Estimated by a model fitted to DFT

compound	method	work of separation [J/m²]
Pt<sub>2</sub>Si(101) with a Pt<sub>3</sub>Ge<sub>2</sub>(101) overlayer	ML-r2SCAN+rVV10	2.41